Estimates, from a fitted model

Columns: ML-estimated band gap [eV]; ML-estimated volume per atom [Å³]
BaZr$_{0.88}$Fe$_{0.12}$O$_3$ | 2.98 14.47
Ga$_2$Ag$_2$GeS$_6$ | 2.73 21.5
cubic Cu$_3$N$_{0.97}$O$_{0.03}$ (Pm-3m) | 1.29 13.84
Ba$_2$ScVO$_6$ | 2.54 13.66
HgCd$_{1.86}$Mg$_{0.14}$ZnTe$_4$ | 1.10 31.9
Tl4Pb0.9Ge0.1Te3 | 0.26 31.9
Cu$_{0.8831}$Li$_{0.0089}$Ga$_{5.503}$Se$_{7.605}$ | 1.91 23.8
Cd1.3Ca0.7GeO4 | 3.73 13.59
Tl$_2$GeMoS$_6$ | 1.91 25.0
Ta0.3Hf0.5N0.7O1.5 | 2.96 12.17
Al$_2$Ba$_3$Cl$_2$S$_5$ | 4.08 27.2
Ag$_2$SnHgS$_4$ | 1.38 24.3
Na$_4$Sn$_3$Se$_{14}$ | 1.83 27.1
Cu$_{0.92}$Ga$_{0.9}$Se$_{2.08}$ | 1.61 21.9
La$_{3.35}$Sc$_{0.65}$S$_6$ | 2.17 24.1
Sr2Ni0.92Fe0.08O3 | 2.06 14.53